Machine-learning estimates, not calculations

Compound, Symmetry, Case, Method, Result
monoclinic HfO2, -, N_O-Sn_Hf complex, surrogate HSE06, binding energy (Fermi level at mid-gap) 0.3 eV
LaAlO3, R-3c, "Co migration by the interstitial mechanism, rhombohedral, charge 0", ML-estimated HSE06, migration enthalpy 1.39 eV